Approximate values from a learned model (not calculations)

Cu2Mg3Cl8 (space group C2/m); ML-r2SCAN+rVV10; bulk modulus B$_{0}$: 36 GPa
InGaSb (In fraction 0.5625)/In$_{0.25}$Al$_{0.75}$As$_{0.375}$Sb$_{0.625}$ heterojunction, strained to InAs (110); ML-HSE06 + spin-orbit coupling (remark: this method failed a lab check); valence band offset E$_{v}$(first layer) − E$_{v}$(second layer): 0.7 eV
Pmn21 Ag3AsS4(010) on C2/m Lu2Si2O7(010); ML-r2SCAN+rVV10 with HSE06 band edges; valence band offset E$_{v}$(film) − E$_{v}$(substrate): 1.5 eV
ZrSiSe/single-layer PdS$_{2}$; ML-r2SCAN+rVV10 with HSE06 band edges (remark: this method failed a lab check); n-type barrier height: 0.9 eV
monoclinic Pd$_{3}$IrAl$_{4}$ (space group C2/m); ML-r2SCAN; predicted band gap E$_{g}$: 0.0 eV
PuBe4GeS8 (space group C2/c), Ge vacancy, in the growth that favours it most; ML-r2SCAN+rVV10 with HSE06 band edges (remark: further charges may be stable); formation energy ΔE$_{f}$ with the Fermi level at the center of the bandgap: 2.4 eV
triclinic Al$_{2}$MnF$_{6}$ (space group P-1); ML-r2SCAN+U and HSE06; static dielectric constant: 7
Al2Ge2O5(OH)4 (space group P1); ML-r2SCAN+rVV10; conduction-band effective mass: 0.5 m_e